{"compound": "ZnO(000-1) covered by ZrIr3", "method": "ML-r2SCAN with HSE06 band edges", "remark": "this method failed a lab check", "φBn [eV]": 0.2}